We used a machine-learned model to estimate what the named method would give for every value below; these are not calculations or measurements. Some random noise has been added.

At the estimated r2SCAN level, the segregation energy (final minus initial energy as the dopant leaves the semiconductor interior for the best interface site) for the Al (fcc)/Si(111) heterointerface hosting one Al atom in an interstitial position (remark: an idealized interface) is -2.7 eV.
The estimated r2SCAN number for the dopant segregation energy of a substitutional Be atom at the interface of Ge(001) with an overlayer of Li (bcc) (remark: an idealized interface) is -1.70 eV.
In this work, the segregation energy for interstitial Zn at the interface of Si(111) with an overlayer of LaGe (remark: an idealized interface) at the estimated r2SCAN level is -2.1 eV.
System: a single Cl interstitial at the boundary between Si(001) and a film of amorphous Sc0.8Y0.2O1.5 (remark: an idealized interface; a learned potential made the glass); functional: estimated r2SCAN; segregation energy (best interface site versus semiconductor bulk, negative values favour pile-up): -5.48 eV.
Within the estimated r2SCAN approximation, the segregation energy per dopant atom for interstitial Al at the interface between Pt2Sn3 and Si(001) (remark: an idealized interface) takes the value -3.0 eV.
Checked the estimated r2SCAN solute segregation energy (energy with the dopant at its preferred interface site less that with it in the semiconductor) for a single Se atom replacing Si where TiAl meets Si(110) (remark: an idealized interface) and got -3.10 eV.
[estimated r2SCAN] The interfacial dopant segregation energy for substitutional Zn on the Si site where ScGe (CrB type) meets Si(110) (remark: an idealized interface) is -2.5 eV.
In this work, the segregation energy (minimum dopant energy over interface sites minus its energy within the semiconductor) for substitutional Se at the interface of SiGe(001) with an overlayer of Li (remark: an idealized interface) at the estimated r2SCAN level is -2.6 eV.
